ML-DFT-r2SCAN gives tetragonal Ca<sub>3</sub>GeS<sub>4</sub> (P4/mmm) a m<sub>e</sub>* in the ab plane of 0.147 m0.

ML-DFT-r2SCAN gives monoclinic Au<sub>2</sub>O<sub>6</sub>SnSr (Cc) (T = 300 K) a volumetric heat capacity at constant volume of 2.28 MJ/(m³ K).

ML-DFT-r2SCAN gives Mo2Ga9Fe (P4/mmm) an absorptive part of the interband relative permittivity at 5 eV of 15.8.

ML-DFT-r2SCAN gives triclinic Ca<sub>2</sub>OSe (P-1) (T = 300 K) a phonon thermal diffusivity D<sub>ph</sub> of 2.11 mm²/s.